# Neural-network predictions for known or invented materials

YC2 on GaN (000-1) by ML-r2SCAN with HSE06 band edges (remark: this method failed a lab check) => n-type SBH 0.69 eV
CeIr3B2 [P6/mmm] by ML-r²SCAN => bulk modulus K 257 GPa
La2SnPd4Ga3 [I4mm] by ML-r²SCAN => free-carrier plasma frequency 4.33 eV
melt-quenched amorphous Te53Se22Ge14Si11 by an ML model of a learned potential => mass per unit volume 4.65 g cm⁻³
amorphous In65Na35 oxynitride with 81% N by ML-r2SCAN+rVV10 (remark: a learned potential made the glass) => ΔE_f -0.58 eV atom⁻¹
Ba5SrO6 [C2/m], Y incorporated on the Sr sublattice by ML-r2SCAN with HSE06 band edges (remark: further charges may be stable) => (−1/0) CTL above the VBM 3.79 eV
amorphous Ta50Al35Si15 oxide by an ML model of a learned potential => mass per unit volume 5.07 g cm⁻³
Ba9Ti7FeSbO27 [F-43m] by ML-HSE06 => high-frequency dielectric constant ε_∞ 4.89